Estimates, from a fitted model

Columns: ML-estimated band gap [eV]; ML-estimated formation enthalpy [eV per atom]; ML-estimated high-frequency dielectric constant; ML-estimated Debye temperature [kelvins]; ML-estimated point of fusion [kelvins]
Cs3Bi1.3Sb0.7Br9: 2.42, -1.3, 4.34, 125, 947
Ba0.3Ca0.7PdI4O12: 1.96, -0.76, 4.00, 226, 791
KGeSe3Cu: 1.52, -0.66, 6.2, 192, 875
P21 Ba2P2Se5: 1.97, -1.2, 6.2, 183, 1105
Li0.9Cu1.1ZnSnS4: 1.78, -0.8, 5.8, 317, 1223
C2/c NaSbSe1.9Te0.1: 1.26, -0.65, 9.2, 184, 842
Fe3MoO6: 1.34, -1.7, 5.8, 412, 1440
Sr0.99LiEu0.01H3 (strontium lithium europium hydride): 2.74, -0.57, 4.54, 539, 1050
Cs2DyZnSbTe5: 1.17, -1.0, 7.3, 143, 1155
Pna21 YBS3: 2.91, -1.5, 5.8, 359, 1354
KLu7S11: 2.36, -2.2, 5.4, 248, 1935
Li0.4Na0.6AsSe2: 1.63, -0.61, 7.6, 195, 676
Bi3V2InS11 (bismuth vanadium indium sulfide): 1.05, -0.57, 10.1, 215, 1063
NiO10S3: 4.46, -1.4, 2.68, 405, 778
K2SnC4O8: 3.79, -1.6, 2.77, 305, 773
MgPt0.3Hf0.7F6 (magnesium platinum hafnium fluoride) (R-3): 4.21, -3.5, 2.04, 356, 1196